CaZn2Si6O15 (C222_1, orthorhombic)
functional: ML-r2SCAN
position of the strongest infrared absorption band: 1006 cm^-1

MnFeS2 (I-42d, tetragonal)
functional: ML-r²SCAN and HSE06
position of the strongest infrared absorption band: 284 cm^-1

ZnCd2Te2Se (Cmc21)
functional: ML-r²SCAN+rVV10 and r²SCAN
position of the strongest infrared absorption band: 176 cm^-1

Sm2C6S13 (Pm)
functional: ML-r²SCAN+rVV10 and r²SCAN
position of the strongest infrared absorption band: 1262 cm^-1